Crystal & Functional & Remark & Static dielectric constant ε$_0$ \\
\hline
Zn$_{0.6}$Ga$_{0.24}$Hf$_{0.16}$O$_{1.28}$ glass & ML-DFT-r2SCAN & a learned potential made the glass & 13.9 \\
Si$_{0.4}$Ca$_{0.3}$Al$_{0.3}$O$_{1.55}$ glass & ML-DFT-r2SCAN & a learned potential made the glass & 7.7 \\